Throughout this document, values are a machine-learned model's estimates of what the named functional would produce, not calculations or measurements. Some random noise has been added.

With exchange and correlation described by surrogate HSE06, the pair binding energy for a single B interstitial as a nearest neighbour of a single Sc atom replacing N in orthorhombic Si2N2O (remark: all defects neutral) is 7.6 eV.
We consider Sr substituting for Zr and the Ti_i defect in adjacent positions in the zircon, ZrSiO4 lattice (remark: all defects neutral), for which the surrogate HSE06 pair binding energy is about 7.64 eV.
System: Pd at an interstitial site and La substituting for Ga in adjacent positions in the GaP (F-43m) lattice (remark: all defects neutral); functional: surrogate HSE06; defect-pair binding energy: about 1.2 eV.
As for Pd on the Si sublattice and interstitial Mn side by side in 3C-SiC, the neutral-pair binding energy (positive when the pair is more stable than its separate neutral parts) with surrogate HSE06 comes out at 2.9 eV.
The surrogate HSE06 prediction for the binding energy (energy released when two neutral defects form a neutral pair) of the 1NN complex of one Li atom in an interstitial position with a single Ni atom replacing W in bulk 2H-WSe2 is 1.12 eV.
Based on surrogate HSE06, the neutral binding energy (referenced to the two isolated neutral defects, positive if pairing is favoured) for interstitial C in the first coordination shell of P substituting for C in 3C-SiC is estimated at 0.9 eV.
This section concerns the V_As defect as a nearest neighbour of an extra Pt atom between lattice sites in GaAs (F-43m), whose complex binding energy (sum of the two neutral formation energies minus that of the neutral pair) in surrogate HSE06 is 3.9 eV.
Note on a pair of adjacent defects in anatase TiO2 comprising an interstitial Sc atom and one Mo atom in an interstitial position: defect binding energy (pair and separate parts all uncharged, positive means bound) with surrogate HSE06 is about 0.28 eV.
Next is the 1NN complex of Mo at a site normally held by La with vanadium occupying one La site in La2O3 (P-3m1), where surrogate HSE06 puts the binding energy (neutral pair relative to its separate neutral parts, positive if bound) at about 0.1 eV.
In this work, the pair stabilization energy (energy saved by combining two neutral defects into a neutral complex) for the first-neighbour pair formed by a single Sc atom replacing Hf and a single Y atom replacing Hf in monoclinic HfO2 at the surrogate HSE06 level is 0.59 eV.
For the Hf vacancy and Mo on the Si sublattice on neighbouring sites in hafnon, HfSiO4 (remark: all defects neutral), surrogate HSE06 gives the pair binding energy as about 4.8 eV.
Modelling a pair of adjacent defects in monolayer MoS2 comprising Fe substituting for Mo and the V_Mo defect (remark: all defects neutral) with surrogate HSE06, one finds that the pairwise binding energy is 0.76 eV.
Our surrogate HSE06 estimate of the pair binding strength (energy by which the neutral pair lies below its separate neutral constituents) for one Nb atom adsorbed on the sheet adjacent to Se occupying one S site in monolayer MoS2 is 0.5 eV.
Applied to the Mo-on-Hf substitution with one N atom in an interstitial position as its nearest neighbour in HfSiO4 (I41/amd), surrogate HSE06 gives the pair binding strength (energy by which the neutral pair lies below its separate neutral constituents) as 2.69 eV.
